Estimates only: a machine-learned model predicted what each named method would give, and no value below is a calculation or measurement. Some random noise has been added.

What does ML-estimated HSE06 give for the defect-pair binding energy of the first-neighbour pair formed by an extra Zn atom between lattice sites and one Zn atom in an interstitial position in SiGe, ordered as zinc blende (the real alloy is random) (remark: all defects neutral)? about 0.8 eV.
The table lists the ML-estimated HSE06 pair binding energy (energy of the isolated neutral defects minus that of the neutral pair) for the nearest-neighbour configuration of substitutional Ba on the Ge site and O at a site normally held by Ge in germanium as 3.1 eV.
System: a defect pair in Ge with one Y atom in place of a host Ge atom next to Cu occupying one Ge site (remark: all defects neutral); functional: ML-estimated HSE06; pair binding energy: 2.00 eV.
The binding energy (drop in energy from two distant neutral defects to one neutral pair) obtained with ML-estimated HSE06 for Sn on the Si sublattice next to one Sc atom in an interstitial position in Si (Fd-3m) is 0.5 eV.
For SiGe (F-43m) with interstitial Zr sitting right next to the Ru_Ge substitutional defect, the ML-estimated HSE06 association energy (energy released on pairing, with all species neutral) is 1.9 eV.
The ML-estimated HSE06 value of the pairwise binding energy for the nearest-neighbour pair of a single Co interstitial and a single Ca atom replacing Si in SiGe (remark: all defects neutral) is about 2.1 eV.
ML-estimated HSE06 neutral-state binding energy for a single Sc atom replacing Ge paired with a single Re atom replacing Ge at nearest-neighbour distance in SiGe, ordered as zinc blende (the real alloy is random): 0.95 eV.
ML-estimated HSE06 puts the interstitial-to-cluster binding energy for silicon containing a single Mo interstitial attached to the BeV cluster (remark: all defects neutral) at 3.3 eV.
The ML-estimated HSE06 binding energy (separated minus paired, all defects neutral) for substitutional Se on the Ge site and Fe occupying one Si site on neighbouring sites in SiGe, ordered as zinc blende (the real alloy is random) is 2.5 eV.
